Machine-learning estimates, not calculations

| formula | functional | remark | work of separation [J/m²] |
|---|---|---|---|
| cubic GaP(110) covered by cubic LuRh$_2$(100) | ML-estimated r2SCAN+rVV10 | this method failed a lab check: work of separation | 2.59 |
| Ibam V6Si5(110) on P63/mmc Zr2InN(0001) | ML-estimated r2SCAN+rVV10 | - | 4.06 |
| hexagonal close-packed Os(10$\bar{1}$1) covered by tetragonal NbAs(103) | ML-estimated r2SCAN+rVV10 | - | 3.87 |
| orthorhombic VB(010) covered by orthorhombic Zr$_3$AlN(001) | ML-estimated r2SCAN+rVV10 | - | 4.13 |
| tetragonal TaO$_2$(100) covered by tetragonal Pt$_2$Si(101) | ML-estimated r2SCAN+rVV10 | - | 1 |
| hexagonal Ru(10$\bar{1}$1) covered by orthorhombic Ir$_2$Si(001) | ML-estimated r2SCAN+rVV10 | - | 4.58 |
| Ir(001) on B-ended ScB2(11−21) (aluminium diboride structure) | ML-estimated r2SCAN+rVV10 | this method has passed no lab check, and failed one on pairs that react | 5.89 |
| cubic Xe(111) covered by B3 AlSb(110) | ML-estimated r2SCAN+rVV10 | - | 0.15 |